Estimated by a model fitted to DFT

Formula  Case  Theory  Binding energy of the complex (positive if bound) for neutral defects [eV]
2H-aluminum nitride  tin-on-aluminum substitution neighboring an aluminum monovacancy  ML-HSE06  3.72